Q: What does ML-r2SCAN+rVV10 give for NaAuSe2 (sodium gold selenide) (P4/mbm, No. 127)?
A: The r2SCAN-BTE orientationally averaged lattice thermal conductivity at 300 K in the isotopically pure limit is 2.65 W/m·K.

Q: What does ML-r2SCAN give for SrAl2O4 (strontium aluminum oxide) (P21/c, No. 14) (absolute temperature 300 K)?
A: The isotope-pure lattice thermal conductivity (LTC) is 2.25 W/m·K.

Task: estimate the ML-r2SCAN result for ScTa3O6 (scandium tantalum oxide) (P6322, No. 182) (temperature: 300).
Answer: r2SCAN-BTE orientationally averaged lattice thermal conductivity at 300 K in the isotopically pure limit 32 W/m·K

Q: What does ML-r2SCAN give for K2MgO2 (potassium magnesium oxide) (P21/c, No. 14) (absolute temperature 300 K)?
A: The isotope-pure lattice thermal conductivity (LTC) is 1.87 W/m·K.

Task: estimate the ML-r2SCAN result for Be2HgTe3 (beryllium mercury telluride) (Imm2, No. 44) (temperature: 300).
Answer: r2SCAN-BTE orientationally averaged lattice thermal conductivity at 300 K in the isotopically pure limit 4.1 W/m·K

Task: estimate the ML-r2SCAN result for HfPt3O8 (hafnium platinum oxide) (P3m1, No. 156) (temperature: 300).
Answer: r2SCAN-BTE orientationally averaged lattice thermal conductivity at 300 K in the isotopically pure limit 31.0 W/m·K

Task: estimate the ML-r2SCAN result for KSm3F10 (potassium samarium fluoride) (Fm-3m, No. 225) (absolute temperature 300 K).
Answer: isotope-pure lattice thermal conductivity (LTC) 2.59 W/m·K

Task: estimate the ML-r2SCAN+rVV10 result for GePb4Se5 (R-3m).
Answer: r2SCAN-BTE orientationally averaged lattice thermal conductivity at 300 K in the isotopically pure limit 0.97 W/m·K

Q: What does ML-r2SCAN+rVV10 give for CuGaS2 (copper gallium sulfide) (I-42d, No. 122) (temperature: 300)?
A: The r2SCAN-BTE orientationally averaged lattice thermal conductivity at 300 K in the isotopically pure limit is 12.0 W/m·K.

Task: estimate the ML-r2SCAN result for Ac3PO3 (C2/m, No. 12) (absolute temperature 300 K).
Answer: isotope-pure lattice thermal conductivity (LTC) 2.45 W/m·K

Q: What does ML-r2SCAN give for BaC4O9 (P321, No. 150) (absolute temperature 300 K)?
A: The isotope-pure lattice thermal conductivity (LTC) is 1.22 W/m·K.

Task: estimate the ML-r2SCAN+rVV10 result for InTaS4 (indium tantalum sulfide) (P2/m, No. 10) (absolute temperature 300 K).
Answer: isotope-pure lattice thermal conductivity (LTC) 3.8 W/m·K

Task: estimate the ML-r2SCAN result for ZnCaSbF (Pm, No. 6).
Answer: r2SCAN-BTE orientationally averaged lattice thermal conductivity at 300 K in the isotopically pure limit 1.58 W/m·K

Q: What does ML-r2SCAN+rVV10 give for Li11TiTc3As8 (lithium titanium technetium arsenide) (P212121, No. 19)?
A: The r2SCAN-BTE orientationally averaged lattice thermal conductivity at 300 K in the isotopically pure limit is 1.92 W/m·K.

Task: estimate the ML-r2SCAN result for Dy2Ge2O7 pyrochlore (absolute temperature 300 K).
Answer: isotope-pure lattice thermal conductivity (LTC) 6.1 W/m·K

Task: estimate the ML-r2SCAN result for La2Si2O7 (C2/m, No. 12).
Answer: r2SCAN-BTE orientationally averaged lattice thermal conductivity at 300 K in the isotopically pure limit 4.2 W/m·K

Task: estimate the ML-r2SCAN result for Ac2Ra3Ba3B6O18 (R-3, No. 148) (absolute temperature 300 K).
Answer: isotope-pure lattice thermal conductivity (LTC) 0.80 W/m·K

Q: What does ML-r2SCAN give for YPO4 (I41/amd) (at 300 K)?
A: The isotope-pure lattice thermal conductivity (LTC) is 17.6 W/m·K.

Task: estimate the ML-r2SCAN+U result for Ba3Mn2O7 (barium manganese oxide) (Cmc21, No. 36) (absolute temperature 300 K).
Answer: isotope-pure lattice thermal conductivity (LTC) 3.8 W/m·K

Q: What does ML-r2SCAN give for YInAs2O8 (I-4, No. 82) (absolute temperature 300 K)?
A: The isotope-pure lattice thermal conductivity (LTC) is 3.24 W/m·K.

Q: What does ML-r2SCAN give for ordered Sr4Hf0.5Zr0.5Se6 (P1, No. 1)?
A: The r2SCAN-BTE orientationally averaged lattice thermal conductivity at 300 K in the isotopically pure limit is 1.58 W/m·K.

Task: estimate the ML-r2SCAN result for In2AcRuO6 (indium actinium ruthenium oxide) (P21/c, No. 14) (absolute temperature 300 K).
Answer: isotope-pure lattice thermal conductivity (LTC) 3.09 W/m·K

Task: estimate the ML-r2SCAN result for AcHfZr4GeNbO16 (P2221) (temperature: 300).
Answer: r2SCAN-BTE orientationally averaged lattice thermal conductivity at 300 K in the isotopically pure limit 1.50 W/m·K

Q: What does ML-r2SCAN give for Th2SbTe2As3 (P1, No. 1) (temperature: 300)?
A: The r2SCAN-BTE orientationally averaged lattice thermal conductivity at 300 K in the isotopically pure limit is 1.92 W/m·K.

Task: estimate the ML-r2SCAN result for ScCs3Si2O6F2 (P-3m1, No. 164) (absolute temperature 300 K).
Answer: isotope-pure lattice thermal conductivity (LTC) 1.89 W/m·K

Task: estimate the ML-r2SCAN+rVV10 result for InAgGeS4 (I-4, No. 82) (absolute temperature 300 K).
Answer: isotope-pure lattice thermal conductivity (LTC) 2.00 W/m·K

Q: What does ML-r2SCAN+rVV10 give for Ag2CdGeTeS3 (Cm)?
A: The r2SCAN-BTE orientationally averaged lattice thermal conductivity at 300 K in the isotopically pure limit is 0.55 W/m·K.

Task: estimate the ML-r2SCAN+U result for CsMnF4 (P21/c) (at 300 K).
Answer: isotope-pure lattice thermal conductivity (LTC) 0.98 W/m·K

Q: What does ML-r2SCAN give for In2MgSiAsP3 (Cmc21, No. 36)?
A: The r2SCAN-BTE orientationally averaged lattice thermal conductivity at 300 K in the isotopically pure limit is 14.9 W/m·K.

Q: What does ML-r2SCAN give for InCuSiS4 (I-4, No. 82) (absolute temperature 300 K)?
A: The isotope-pure lattice thermal conductivity (LTC) is 7.6 W/m·K.

Task: estimate the ML-r2SCAN+U result for Li2NiCoO4 (lithium nickel cobalt oxide) (C2/c, No. 15) (absolute temperature 300 K).
Answer: isotope-pure lattice thermal conductivity (LTC) 13.0 W/m·K

Task: estimate the ML-r2SCAN result for CaHfN2 (calcium hafnium nitride) (P-1, No. 2).
Answer: r2SCAN-BTE orientationally averaged lattice thermal conductivity at 300 K in the isotopically pure limit 8.6 W/m·K